formula & symmetry & method & result \\
\hline
Mn₇AlCoF₂₁ (manganese aluminum cobalt fluoride) & Cmcm & ML-r²SCAN+U & estimated least direct gap slope with log volume 2.84 eV \\
GeTe₇Se₈O₃₂ & P1 & ML-DFT (r2SCAN) & electron polaron binding 230 meV \\
Na₂Ir₂O₇ (sodium iridium oxide) & Imma & ML-DFT (r2SCAN) & longitudinal sound speed 5.72 km/s \\
Sr₂CaTe₃ (strontium calcium telluride) & P-3m1 & ML-hybrid DFT (HSE06) & estimated least direct gap 3.22 eV \\
intermetallic VTiAl₂ & I-4m2 & ML-DFT (r2SCAN) & reflectance (550 nm) 52.4 % \\
MgCe2Co3 & P4/mmm & ML-DFT (r2SCAN) & daylight through a 10 nm film 16.9 % \\
intermetallic RhAl₅Au₂ & I4/mmm & ML-DFT (r2SCAN) & interband ε2 (1 eV) 29.2 \\
RhIrCuSn & F-43m & ML-DFT (r2SCAN) & estimated band gap with spin-orbit coupling 0.00 eV \\
Ni₂SnGeS₆ & P1 & ML-r²SCAN+rVV10 & estimated gap slope with log volume 1.70 eV \\
Na₄MnPtSe₆ (sodium manganese platinum selenide) & C2 & ML-hybrid DFT (HSE06) & estimated least direct gap 0.98 eV \\
SbGaO2 & R-3m & ML-DFT (r2SCAN) & formation energy with spin-orbit coupling -1.47 eV/atom \\
C₁₀H₁₀OMn & P-1 & ML-r²SCAN+rVV10 & estimated least direct gap 2.93 eV \\
CaIrGe₂ (calcium iridium germanide) & Cmcm & ML-DFT (r2SCAN) & net magnetic moment 0.000 μB/atom \\
Na₂MgInF₇ (sodium magnesium indium fluoride) & Pnma & ML-DFT (r2SCAN) & density 3.83 g/cm³ \\
CsBa₃Mg₄Sn₃Sb & Cm & ML-DFT (r2SCAN) & estimated band gap with spin-orbit coupling 0.15 eV \\
PdSb (palladium antimonide) & P6₃/mmc & ML-DFT (r2SCAN) & interband ε2 (1.25 eV) 30.8 \\